Approximate values from a learned model.

Compound	Space group	Case	Method	Remark	Result
rhombohedral La8Y14Se3S10	R-3m, #166	-	ML-r²SCAN	-	ρλ along the worst axis 46.5 ×10⁻¹⁶ Ω m²
cubic NaMnCu3Ni3O12	Im-3, #204	-	ML-r²SCAN	-	mean-field estimate of the ordering temperature 668 K
Sr6Mg11F34	P-1	-	ML-r²SCAN with spin–orbit coupling	-	coefficient α of the linear-in-k spin splitting in the conduction band 0.0000 eV Å
tetragonal YScRuRh	P4mm, #99	-	ML-r²SCAN	-	magnetic moment 0.001 μB/atom
rhombohedral BaMg2Sn2Se2S5	R-3, #148	-	ML-r²SCAN+rVV10	-	ρ_calc 4.29 g cm⁻³
monoclinic SrAlNbO5	C2/c, #15	-	ML-HSE	-	predicted E_g^dir 4.75 eV
triclinic Cs2Pa2Sb2O11	P-1, #2	-	ML-r²SCAN	-	lattice vibrational free energy at 1000 K -284 meV per atom
rhombohedral RbPd2S3	R-3m, #166	O at the S position, Δμ at the growth limit of lowest defect ΔH_f	ML-r²SCAN with HSE06 band edges	further charges may be stable	defect formation energy of the -1 charge state for E_F at the valence band edge 3.34 eV
CsAlSiBRu3	Cmmm	-	ML-r²SCAN	-	elastic stiffness constant C33 134 GPa
tetragonal Li3Ti8V2W2N13	P4/mmm, #123	-	ML-r²SCAN	-	E_form (SOC) -1.44 eV atom⁻¹
triclinic BaCa14Mg	P-1, #2	-	ML-r²SCAN	-	elastic stiffness constant C13 10 GPa
tetragonal ScRhSi3	I4mm, #107	-	ML-r²SCAN	-	modulus of elasticity in tension 123 GPa